{"compound": "Ra2Zn2CuHgP2F7", "space_group": "P21/m", "method": "ML-r2SCAN shifted to the HSE06 gap", "RI at 589 nm": 2.59}
{"compound": "FrRb2CdIn7Br14", "space_group": "P-1", "method": "ML-r2SCAN+rVV10 shifted to the HSE06 gap", "RI at 589 nm": 2.26}
{"compound": "C12H12B2N4", "space_group": "P21/c", "method": "ML-r2SCAN+rVV10 shifted to the HSE06 gap", "RI at 589 nm": 1.90}
{"compound": "AgCuPO4", "space_group": "P-1", "method": "ML-r2SCAN shifted to the HSE06 gap + spin-orbit coupling", "RI at 589 nm": 2.08}
{"compound": "Ag4TiO4", "space_group": "P-1", "method": "ML-r2SCAN shifted to the HSE06 gap", "RI at 589 nm": 2.62}
{"compound": "MnAlPoO6", "space_group": "C2/c", "method": "ML-r2SCAN+U shifted to the HSE06 gap", "RI at 589 nm": 2.81}
{"compound": "Y3MnAlS7", "space_group": "P63", "method": "ML-r2SCAN shifted to the HSE06 gap", "RI at 589 nm": 2.61}
{"compound": "Cu2SnPS4F", "space_group": "C2", "method": "ML-r2SCAN+rVV10 shifted to the HSE06 gap", "RI at 589 nm": 3.07}
{"compound": "C4H4NaF4N2NbO", "space_group": "Cmce", "method": "ML-r2SCAN+rVV10 shifted to the HSE06 gap", "RI at 589 nm": 1.71}
{"compound": "N13H14O5", "space_group": "P21", "method": "ML-r2SCAN+rVV10 shifted to the HSE06 gap", "RI at 589 nm": 1.69}
{"compound": "SrTl12SnPb3Se12", "space_group": "Cc", "method": "ML-r2SCAN+rVV10 shifted to the HSE06 gap", "RI at 589 nm": 4.42}
{"compound": "ZnIn2Se4", "space_group": "P-42m", "method": "ML-r2SCAN shifted to the HSE06 gap + spin-orbit coupling", "RI at 589 nm": 2.91}
{"compound": "NaTl2Al3F12", "space_group": "R-3m", "method": "ML-r2SCAN shifted to the HSE06 gap + spin-orbit coupling", "RI at 589 nm": 1.56}
{"compound": "Pb8MnGe6O21", "space_group": "R-3c", "method": "ML-r2SCAN+U shifted to the HSE06 gap", "RI at 589 nm": 2.12}
{"compound": "Al3Cr4TiO12", "space_group": "R-3", "method": "ML-r2SCAN shifted to the HSE06 gap", "RI at 589 nm": 2.16}
{"compound": "Ba2ZrSeS3", "space_group": "Immm", "method": "ML-r2SCAN+rVV10 shifted to the HSE06 gap", "RI at 589 nm": 2.96}
{"compound": "Rb2CdP2Te6", "space_group": "P21/c", "method": "ML-r2SCAN+rVV10 shifted to the HSE06 gap", "RI at 589 nm": 3.27}
{"compound": "RbPa(BS3)2", "space_group": "C2/c", "method": "ML-r2SCAN shifted to the HSE06 gap", "RI at 589 nm": 2.47}
{"compound": "SrCu2Se2", "space_group": "P-3m1", "method": "ML-r2SCAN shifted to the HSE06 gap", "RI at 589 nm": 3.02}
{"compound": "melilite-type Sr2ZnSi2O7", "method": "ML-r2SCAN shifted to the HSE06 gap", "RI at 589 nm": 1.66}
{"compound": "Pb2Mn3(HAsO4)2(AsO4)2", "space_group": "P21/c", "method": "ML-r2SCAN+U shifted to the HSE06 gap", "RI at 589 nm": 1.90}
{"compound": "Te20H16Bi4O16Yb2", "space_group": "P-1", "method": "ML-r2SCAN+rVV10 shifted to the HSE06 gap", "RI at 589 nm": 2.91}
{"compound": "Y2Au5Cl21", "space_group": "P2/c", "method": "ML-r2SCAN shifted to the HSE06 gap", "RI at 589 nm": 2.18}
{"compound": "CdBiF5", "space_group": "C2/c", "method": "ML-r2SCAN shifted to the HSE06 gap", "RI at 589 nm": 1.66}
{"compound": "Rb2WBr2Cl4", "space_group": "I4/mmm", "method": "ML-r2SCAN+U+rVV10 shifted to the HSE06 gap", "RI at 589 nm": 2.00}
{"compound": "LiKSn2Cl6", "space_group": "R3", "method": "ML-r2SCAN+rVV10 shifted to the HSE06 gap", "RI at 589 nm": 1.96}
{"compound": "Pb(O2)5", "space_group": "C2221", "method": "ML-r2SCAN+rVV10 shifted to the HSE06 gap", "RI at 589 nm": 1.88}
{"compound": "Rb6Li4Tl12Se13", "space_group": "Im-3", "method": "ML-r2SCAN+rVV10 shifted to the HSE06 gap", "RI at 589 nm": 3.30}
{"compound": "Sr9Mn3Pb4Br32", "space_group": "I41/acd", "method": "ML-r2SCAN+rVV10 shifted to the HSE06 gap", "RI at 589 nm": 1.96}
{"compound": "Sn8H12FNO4Se", "space_group": "P-1", "method": "ML-r2SCAN+rVV10 shifted to the HSE06 gap", "RI at 589 nm": 2.48}
{"compound": "Li3Y3ZrS8", "space_group": "R-3m", "method": "ML-r2SCAN shifted to the HSE06 gap", "RI at 589 nm": 2.53}
{"compound": "Dy2O2S", "space_group": "P-4m2", "method": "ML-r2SCAN shifted to the HSE06 gap", "RI at 589 nm": 2.23}